formula  symmetry  case  method  remark  result
SmLaO3  Pnma  -  ML-r²SCAN  -  static dielectric constant κ 37
amorphous Si81Al9B6La4 oxide  -  -  ML-r2SCAN+rVV10  a learned potential made the glass  formation energy relative to the pure elements -3.0 eV atom⁻¹
YbPuO4  R-3m  -  ML-HSE06  -  predicted electronic band gap 2.4 eV
BaScGe  P213  -  ML-r²SCAN  -  room-temperature resistivity 159 μΩ·cm
Y(0001) coating on V-terminated V3Si(001) (A15 type)  -  -  ML-r2SCAN+rVV10  this method failed a lab check  ideal work of separation 3.1 J m⁻²
Ge30H40S2  P-1  -  ML-r2SCAN+rVV10  -  electron band mass 0.8 mₑ
C10H10N2S6Zn  C2/c  O_N center  ML-HSE06  further charges may be stable  acceptor ionization energy (0/-) 2.6 eV
crystalline TaWC2/SiO2 gate stack  -  -  ML-r²SCAN  a learned potential made the glass  work per unit area to separate the interface without relaxation 0.8 J m⁻²
NaPt4S8  R-3m  neutral V_Pt center, platinum-rich environment  ML-r²SCAN  -  ΔEf 1.9 eV
SnTa2O6(112) surface  P42/nmc  -  ML-r²SCAN  -  specific surface energy 0.8 J m⁻²
Cu2HgEuTe2S2  P1  -  ML-r2SCAN+rVV10  -  predicted electronic band gap 0.0 eV
Li2Al2Cu2IF16  Fdd2  -  ML-r2SCAN and HSE06  -  static dielectric constant κ 7